Machine-learning estimates, not calculations

When a Zr dopant on a Ge site complexed with a Mn interstitial defect in alpha-quartz GeO2 (P3121) is calculated with surrogate HSE06 hybrid DFT (remark: shallow levels aren't counted), the (+1/0) CTL above the VBM is 4.26 eV.
We ran surrogate HSE06 hybrid DFT on substitutional In complexed with a Ni interstitial defect in Ge and found that its E_bind (positive = bound) for (In_Ge-Ni_i)[-1] from In_Ge[-1] + Ni_i[0] is 0.08 eV.
We ran ML-HSE06 hybrid DFT on a N dopant on a Si site complexed with a S dopant on a C site in 4H-SiC and found that its E_bind (positive = bound) for (N_Si-S_C)[-1] from N_Si[-1] + S_C[0] is 2.74 eV.
We ran ML-estimated HSE06 hybrid DFT on La migration by the interstitial mechanism in BN (P63/mmc) (hexagonal, charge +3) and found that its migration barrier is 0.89 eV.
When a K dopant on a Hf site complexed with a Co interstitial defect in monoclinic HfO2 is calculated with estimated HSE06 hybrid DFT, the E_bind (positive = bound) for (K_Hf-Co_i)[+3] from K_Hf[0] + Co_i[+3] is 0.46 eV.
We ran surrogate HSE06 hybrid DFT on a P dopant on a N site complexed with an O interstitial defect in GaN and found that its E_bind (positive = bound) for (P_N-O_i)[0] from P_N[0] + O_i[0] is 0.3 eV.
When Br migration by the interstitial mechanism in In2O3 (Ia-3) (bixbyite, charge +3) is calculated with ML-predicted HSE06 hybrid DFT, the migration barrier is 1.54 eV.
When Ca on Al's site next to interstitial Ni in wurtzite AlN (P63mc) is calculated with ML-predicted HSE06 hybrid DFT, the E_bind (positive = bound) for (Ca_Al-Ni_i)[+2] from Ca_Al[0] + Ni_i[+2] is 0.77 eV.
When a Na dopant on a Zn site complexed with a Ni interstitial defect in zinc-blende ZnS is calculated with ML-predicted HSE06 hybrid DFT, the E_bind (positive = bound) for (Na_Zn-Ni_i)[0] from Na_Zn[-1] + Ni_i[+1] is 0.76 eV.
When substitutional As complexed with substitutional Cl in C (Fd-3m) is calculated with estimated HSE06 hybrid DFT, the E_bind (positive = bound) for (As_C-Cl_C)[+2] from As_C[+1] + Cl_C[+1] is -0.67 eV.
We ran estimated HSE06 hybrid DFT on substitutional Pd complexed with substitutional Sb in Si and found that its E_bind (positive = bound) for (Pd_Si-Sb_Si)[-1] from Pd_Si[-1] + Sb_Si[+1] + e⁻ is 0.69 eV.
We ran ML-HSE06 hybrid DFT on Al on Ga's site next to Re on Ga's site in zinc-blende GaAs (F-43m) and found that its E_bind (positive = bound) for neutral defects is 0.05 eV.
We ran surrogate HSE06 hybrid DFT on an As dopant on an Y site complexed with a Co interstitial defect in cubic Y2O3 and found that its E_bind (positive = bound) for (As_Y-Co_i)[+1] from As_Y[0] + Co_i[+1] is 0.96 eV.
We ran surrogate HSE06 hybrid DFT on a Si dopant on a Sn site complexed with a Ta dopant on a Sn site in cassiterite (SnO2) and found that its E_bind (positive = bound) for (Si_Sn-Ta_Sn)[+1] from Si_Sn[0] + Ta_Sn[+1] is 0.21 eV.
When Cu on Be's site next to Si on Be's site in wurtzite BeO (P63mc) is calculated with ML-predicted HSE06 hybrid DFT (remark: shallow levels aren't counted), the (-1/-3) CTL above the VBM is 8.83 eV.
We ran ML-estimated HSE06 hybrid DFT on Mg on Ti's site next to interstitial Li in rutile TiO2 (P42/mnm) and found that its E_bind (positive = bound) for (Mg_Ti-Li_i)[-1] from Mg_Ti[-2] + Li_i[+1] is 0.18 eV.